Estimates from a network trained on simulations (not simulated directly):

Calculations on Se-site Sb in AgGaP$_2$Se$_6$ (space group P-31c) with ML-HSE (remark: further charges may be stable) yield a transition level above valence band (0/-1) of 1.0 eV. With ML-HSE, we obtain for amorphous Si92Al8 oxynitride with 19% N (remark: a learned potential made the glass) an estimated gap with tail states of 5.1 eV. Calculations on NiMnRuS$_4$ (space group Imma) with ML-r2SCAN+U yield a bulk modulus of 98 GPa. With ML-r2SCAN+rVV10, we obtain for Cs$_5$CaSn$_{10}$BiO$_{19}$ (space group Cmc2$_1$) a shear modulus of 18 GPa. Calculations on cubic RuSe$_2$(100) grown on cubic CaF$_2$(111) with ML-r2SCAN+rVV10 with HSE06 band edges yield a valence offset (film less substrate) of 4.2 eV. With ML-HSE, we obtain for SrAlSi$_4$N$_7$ (space group P6$_3$mc) an electronic permittivity of 4.3. With ML-r2SCAN+rVV10 with HSE06 band edges, we obtain for P4mm BaTiO3(100) on P-3m1 CaZn2As2(0001) a valence offset (film less substrate) of -3.1 eV. Calculations on Hg0.0625Cd0.9375S/In0.0625Al0.9375P on GaAs(001) with ML-HSE06+SOC (remark: this method failed a lab check) yield an electron barrier from the first layer into the second of 0.6 eV. Calculations on cobalt-zirconium-nickel-copper amorphous alloy (39 at.% Co, 29 at.% Zr, 18 at.% Ni and 14 at.% Cu) with ML-r²SCAN (remark: a learned potential made the glass) yield a formation energy of -0.1 eV/atom. With ML-r2SCAN+rVV10, we obtain for orthorhombic CsPbBr$_3$(010) covered by orthorhombic ZnSiN$_2$(010) (remark: this method failed a lab check) a work of separation of 0.9 J/m². Calculations on amorphous Co63P16Ta21 with ML-r²SCAN (remark: a learned potential made the glass; the modulus is about 15% above a fully relaxed glass's) yield a Young's modulus of 183 GPa. Calculations on orthorhombic Pb$_2$OClF(001) covered by Rb(110) (Im-3m) with ML-r2SCAN+rVV10 (remark: this method failed a lab check) yield a work of separation of 0.6 J/m². Calculations on Ta$_4$Pt (space group Fmmm) with ML-r²SCAN yield a shear modulus of 74 GPa. With ML-r2SCAN+rVV10, we obtain for KRbSrCa3HgBr12 (space group P-1) a hole mass of 7 m_e. With ML-r²SCAN, we obtain for TbCuAl (space group P-62m) a plasma frequency of 3.6 eV. Calculations on KAcP4O12 (space group P21) with ML-r²SCAN yield an electronic permittivity of 2.5. Calculations on C$_8$H$_{11}$Cl$_2$O$_2$PPd (space group P-1) with ML-r2SCAN+rVV10 yield an estimated band gap of 2.6 eV. Calculations on tetragonal AlGaAs$_2$(112) [zincblende (110)] grown on rhombohedral Ba$_3$P$_2$O$_8$(0001) with ML-r2SCAN+rVV10 with HSE06 band edges yield a valence offset (film less substrate) of 0.1 eV. With ML-r2SCAN+rVV10 with HSE06 band edges, we obtain for orthorhombic ThS$_2$(001) grown on orthorhombic MoO$_3$(100), fit 2 a valence offset (film less substrate) of 2.9 eV. With ML-r2SCAN+U+rVV10, we obtain for MnAl2H2O6 (space group P2/m) a shear modulus of 96 GPa. Calculations on Hf$_2$NbAl (space group P4/mmm) with ML-r²SCAN (remark: without LO-TO splitting) yield a highest zone-center phonon frequency of 264 cm-1. With ML-r²SCAN, we obtain for YCo$_{10}$As$_6$ (space group Pnma) a plasma frequency of 1.3 eV. Calculations on Tm$_2$Pt$_2$Bi (space group P4/mbm) with ML-r²SCAN yield a plasma energy in r2SCAN of 4.7 eV. With ML-r2SCAN+rVV10, we obtain for Pb(001) on Mo-ended SrMoO3(001) (cubic perovskite structure) (remark: this method failed a lab check) a work of separation of 0.9 J/m². With ML-HSE, we obtain for a N antisite on the Ga site in Ga$_{27}$Se$_{26}$N (space group P4/nmm) (remark: further charges may be stable) a transition level above valence band (+1/0) of 0.1 eV. Calculations on CsCuZnCS$_4$ (space group I2$_1$2$_1$2$_1$) with ML-HSEsol yield an estimated band gap of 3.2 eV. Calculations on Co and Fe on each other's sites in CoFe$_2$O$_4$ (space group Fd-3m) (charge: 0) with ML-r2SCAN+U yield an energy to exchange two nearby atoms of 0.2 eV. With ML-HSE, we obtain for P on Si's site in Li2CdSiSe4 (space group I-4) (remark: further charges may be stable) a transition level above valence band (+1/0) of 2.3 eV. With ML-r²SCAN, we obtain for Ag and Se on each other's sites in Ag7Se2 (space group P21/c) (charge: 0) an energy to exchange two nearby atoms of 1.0 eV. Calculations on Ag$_2$MgF$_4$ (space group I4/mmm) with ML-r2SCAN and HSE06 yield an electronic permittivity of 2.6. Calculations on Zr$_2$Pd/CdZnTe$_2$(001) with ML-r2SCAN with HSE06 band edges (remark: this method failed a lab check) yield an electron barrier of 0.6 eV. With ML-r2SCAN with HSE06 band edges, we obtain for ReO3 on AlGaAs2(110) (remark: this method failed a lab check) an electron barrier of 1.3 eV.